Estimated by a model fitted to DFT

{"formula": "HfO2", "sg": "Pca21", "case": "In on Hf's site next to Sn on Hf's site", "xc": "ML-estimated HSE", "remark": "shallow levels aren't counted", "(-/3-) thermodynamic transition level above the valence band edge [eV]": 4.77}
{"formula": "monoclinic zirconium(IV) oxide", "case": "Cr hopping between interstitial positions, 2+ charge state", "xc": "ML-estimated r²SCAN", "migration barrier [eV]": 2.61}
{"formula": "4H-carborundum", "case": "Be-Ge pair (Be_C–Ge_Si)", "xc": "estimated HSE", "E_bind (isolated defects minus complex) for E_F at the CBM [eV]": 0.12}